Estimates, from a fitted model

Each compound, then its ML-estimated melting temperature [kelvins]
TaAu | 2074
NiCd4 | 771
AlCuF₄ | 982
NbHf | 2139
YCd₂PO₆ (Cmc2₁) | 1697
LaRb₂Cl₅ | 950
Zn₂Ti₃GeO₁₀ | 1579
Co₀.₃Ir₀.₇S₂ | 1499
CaRbBrF₈ | 597
Zn₂₀Te₇ (R-3) | 820
IrFe3Bi4 | 1032
BiNaLi₂F₆ | 892
Ag₅V₄ | 1372
Ag₂Nb | 1426
BiRb₃Cl₆ | 818
Tl₂Y₅ | 1547